These calculated values have been blurred a little, so none is exact

Calculations on C on N's site next to P on Si's site in beta-Si3N4 (space group P63/m) with approximate HSE yield an E_b for neutral pair from neutral constituents (energy released on pairing) of 4.17 eV.
With approximate HSE, we obtain for the complex formed by an O antisite on the N site and substitutional B on the Si site in Si2N2O (space group Cmc21) a (0/2-) level relative to the valence band maximum of 5.75 eV.
With approximate HSE, we obtain for C on O's site next to N on O's site in monoclinic ZrO2 (space group P21/c) (remark: a level of C_O–N_O may be missing) a (+/3-) level relative to the valence band maximum of 3.73 eV.
Calculations on Ta migration by the interstitial mechanism in ZnSe (space group F-43m) (zinc-blende, charge +2, unpaired electrons: 3) with approximate r²SCAN (remark: If the spin changes on the way, to 1 unpaired electrons, the barrier in r2SCAN could be as low as 1.30 eV) yield a migration energy (E_m) for three-dimensional transport of 1.51 eV.
Calculations on the complex formed by the F interstitial and substitutional N on the O site in α-quartz SiO2 (space group P3221) with approximate HSE (remark: N_O–F_i can rearrange into a lower defect) yield a (0/-) level relative to the valence band maximum of 4.37 eV.
Calculations on the complex formed by a vacant O site and substitutional Hf on the Ge site in quartz-type GeO2 with approximate HSE yield an E_b for Hf_Ge^{×} + Va_O^{×} → (Hf_Ge-Va_O)^{×} (energy released on pairing) of -0.43 eV.
With approximate HSE, we obtain for the complex formed by substitutional Sn on the Zn site and substitutional S on the O site in ZnO a (2+/0) level's depth below the conduction band minimum of 0.09 eV.
Calculations on the complex formed by the F interstitial and substitutional N on the O site in bixbyite In2O3 (space group Ia-3) with approximate HSE (remark: N_O–F_i(0) can rearrange into a lower defect; the host may rearrange around N_O–F_i(0); N_O–F_i can rearrange into a lower defect; F_i can rearrange into a lower defect) yield an E_b for N_O^{•} + F_i′ → (N_O-F_i)^{×} (energy released on pairing) of 0.7 eV.
With approximate HSE, we obtain for the complex formed by the Cu interstitial and substitutional La on the Al site in α-Al2O3 (space group R-3c) an E_b for neutral pair from neutral constituents (energy released on pairing) of 1.16 eV.
With approximate r²SCAN, we obtain for In_i diffusion in zincblende BAs (+1 charge state) (remark: In r2SCAN another form that isn't compact lies up to 0.4 eV below the one that the barrier counts from) an E_m (along [1 0 0] and possibly other directions) of 1.83 eV.
Calculations on Al on C's site next to interstitial H in C (space group Fd-3m) with approximate HSE yield an E_b for Al_C′ + H_i^{•} → (Al_C-H_i)^{×} (energy released on pairing) of 2.77 eV.
With approximate HSE, we obtain for the complex formed by substitutional O on the N site and substitutional Li on the Ga site in GaN an E_b for Fermi level at the conduction band minimum (energy released on pairing) of 1.67 eV.
With approximate HSE, we obtain for the complex formed by substitutional S on the C site and substitutional S on the C site in 4H-SiC (remark: S_C–S_C(+4) may not be converged) a (4+/3+) level relative to the valence band maximum of 1.14 eV.
Calculations on the complex formed by substitutional N on the O site and substitutional Al on the Hf site in ordered Hf0.5Zr0.5O2 (space group Pc) (ordered arrangement of the alloy atoms) with approximate HSE (remark: Al_Hf–N_O(+4) has rearranged away from the named sites; the host may rearrange around N_O(+5); N_O(+5) may not be converged) yield an E_b for Al_Hf′ + N_O^{•••••} → (Al_Hf-N_O)^{••••} (energy released on pairing) of 2.89 eV.
Calculations on Cl on Te's site next to P on Te's site in zinc-blende CdTe (space group F-43m) with approximate HSE (remark: the host may rearrange around Cl_Te–P_Te(+2); the host may rearrange around P_Te(+1)) yield an E_b for Fermi level at the valence band maximum (energy released on pairing) of 0.27 eV.
Calculations on an oxygen–hafnium divacancy in HfSiO4 (space group I41/amd) with approximate HSE (remark: v_Hf(-4) may not be converged) yield an E_b for Va_Hf′′′′ + Va_O^{•} → (Va_Hf-Va_O)′′′ (energy released on pairing) of 2.31 eV.
With approximate HSE, we obtain for the complex formed by a vacant Be site and substitutional B on the Be site in wurtzite BeO a (2+/+) level relative to the valence band maximum of 0.29 eV.
Calculations on the complex formed by a vacant Ga site and substitutional Be on the Ga site in GaSb with approximate HSE yield a (2-/3-) level's depth below the conduction band minimum of -0.26 eV.
Calculations on the complex formed by substitutional Ti on the Hf site and substitutional F on the O site in m-HfO2 with approximate HSE yield a (0/-) level's depth below the conduction band minimum of 1.1 eV.
With approximate r²SCAN, we obtain for In migration by the interstitial mechanism in Y2O3 (space group Ia-3) (bixbyite, charge +1) a migration energy (E_m) for three-dimensional transport of 1.15 eV.
With approximate r²SCAN, we obtain for Sb_i diffusion in MgO (+5 charge state) (remark: 1 of the search's elastic bands or relaxations gave no result, which could hide a lower path; In r2SCAN another form that isn't compact lies up to 0.5 eV below the one that the barrier counts from) a migration energy (E_m) for three-dimensional transport of 4.07 eV.
Calculations on Zr_i diffusion in ordered zincblende Si0.5Ge0.5 (neutral, unpaired electrons: 2) with approximate r²SCAN yield a migration energy (E_m) for three-dimensional transport of 2.33 eV.
With approximate r²SCAN, we obtain for S_i diffusion in GaP (neutral) a migration energy (E_m) for three-dimensional transport of 0.88 eV.
Calculations on Zn_i diffusion in zincblende BN (neutral) with approximate r²SCAN (remark: At the highest saddle the closed shell isn't the lowest electronic state) yield a migration energy (E_m) for three-dimensional transport of 4.98 eV.
With approximate HSE, we obtain for the complex formed by substitutional Sr on the La site and substitutional Sr on the La site in hexagonal La2O3 (remark: the host may rearrange around Sr_La–Sr_La(0)) a (0/2-) level relative to the valence band maximum of 1.41 eV.
Calculations on Pd_i diffusion in rhombohedral YOF (+2 charge state) with approximate r²SCAN (remark: In r2SCAN the search met a form with two or more host atoms on other elements' sites, 2.6 eV under the path's top; The r2SCAN search in 96 sites also met a path whose top is at only about 2.2 eV) yield a migration energy in the (0 0 1) plane of 3.18 eV.
With approximate HSE, we obtain for the complex formed by a Ga antisite on the As site and substitutional C on the As site in GaAs an E_b for C_As′ + Ga_As′′ → (C_As-Ga_As)′′′ (energy released on pairing) of -1.09 eV.
With approximate r²SCAN, we obtain for P migration by the interstitial mechanism in WSe2 (space group P63/mmc) (bulk 2H, charge 0, unpaired electrons: 1) a migration energy in the (0 0 1) plane of 2.06 eV.
With approximate HSE, we obtain for O on S's site next to a vacancy of Mo in 2H-MoS2 (space group P63/mmc) (remark: O_S–v_Mo(-3) may not be converged; at or just beyond a band edge in HSE06) a (2-/3-) level relative to the valence band maximum of 1.17 eV.
Calculations on F on O's site next to Zr on Ga's site in β-Ga2O3 (space group C2/m) with approximate HSE (remark: F_O–Zr_Ga(0) has rearranged away from the named sites; at or just beyond a band edge in HSE06) yield a (2+/0) level relative to the valence band maximum of 4.66 eV.
With approximate HSE, we obtain for the complex formed by the N self-interstitial and substitutional Hf on the Al site in AlN an E_b for Hf_Al^{•} + N_i′′′ → (Hf_Al-N_i)′′ (energy released on pairing) of 2.74 eV.
With approximate HSE, we obtain for the complex formed by substitutional Zn on the Sn site and substitutional F on the O site in tetragonal rutile SnO2 an E_b for F_O^{•} + Zn_Sn^{×} → (F_O-Zn_Sn)^{•} (energy released on pairing) of 0.66 eV.